# Approximate values from a learned model for materials that may not exist

Mg<sub>2</sub>Ga<sub>3</sub>BSe<sub>6</sub>O<sub>2</sub> (P2<sub>1</sub>/c)
functional: ML-r2SCAN+rVV10
E<sub>form</sub>: -1.31 eV/atom